ML estimates (not first-principles results):

Calculations on P63/mmc K3P(10-10) on P4/nmm LaOF(100) with ML-r2SCAN+rVV10 with HSE06 band edges yield a VBO (K3P − LaOF) of 3.1 eV.
With ML-r2SCAN+rVV10, we obtain for a (01-12) slab of Hg2Cu (P-3m1, No. 164) a work function Φ of 4.3 eV.
With ML-r2SCAN, we obtain for Ga2CuIr (Amm2, No. 38) a formation energy from the elements of -0.3 eV per atom.
Calculations on HgW4S8 (R-3m) with ML-r2SCAN yield an estimated band gap of 0.0 eV.